Estimated by a model fitted to DFT

estimated r²SCAN+rVV10 predicts that KI(100)/c-BN(100) has a work of separation (WoS) of 0.32 J/m^2.

estimated r²SCAN+rVV10 gives hexagonal Co(0001)/PdSi(101) a work of separation (WoS) of 3.45 J/m^2.

estimated r²SCAN+rVV10 gives NbIr3(111)/tetragonal PbTiO3(100) (remark: this method failed a lab check: work of separation) a work of separation (WoS) of 2.02 J/m^2.

estimated r²SCAN+rVV10 predicts that TiAlN2(001) [rock salt (100)]/NaCl(100) (remark: this method failed a lab check: work of separation) has a work of separation (WoS) of 0.5 J/m^2.

estimated r²SCAN+rVV10 predicts that P63/mmc AlTi4N3(0001) on Pnma TiB(101) has a work of separation (WoS) of 4.59 J/m^2.

estimated r²SCAN+rVV10 predicts that ZrTe3(001)/AgAlSe2(101) (remark: this method failed a lab check: work of separation) has a work of separation (WoS) of 0.31 J/m^2.

estimated r²SCAN+rVV10 gives V(110) on TiSi-ended Ti5Si3(0001) (Mn5Si3 structure) (remark: this method has passed no lab check, and failed one on pairs that react) an interfacial cleavage energy of 4.47 J/m^2.

estimated r²SCAN+rVV10 predicts that PdHg(101)/Cu2MgSiS4(110) (remark: this method failed a lab check: work of separation) has a work of separation (WoS) of 0.69 J/m^2.

estimated r²SCAN+rVV10 predicts that NbSe2(0001)/MgPd(111) has a work of separation (WoS) of 1.5 J/m^2.

estimated r²SCAN+rVV10 gives Ti(0001)/GaSb(111)A (remark: this method failed a lab check: work of separation) a work of separation (WoS) of 2.61 J/m^2.

estimated r²SCAN+rVV10 predicts that P312 SrGeTeO6(0001) on Fm-3m ZrO2(110) has a work of separation (WoS) of 0.9 J/m^2.

estimated r²SCAN+rVV10 predicts that Ti3InN(100)/SrAg5(0001) has a work of separation (WoS) of 2.08 J/m^2.